# Machine-learning estimates for possibly hypothetical materials (not calculations)

ML-r²SCAN with HSE06 band edges run on TiCu on top of β-Ga2O3 (010) (remark: this method failed a lab check) finished: Schottky barrier Φ_n = 0.12 eV
ML-r²SCAN with HSE06 band edges run on ZrN on top of c-BN (110) (remark: this method failed a lab check) finished: Schottky barrier Φ_n = 2.78 eV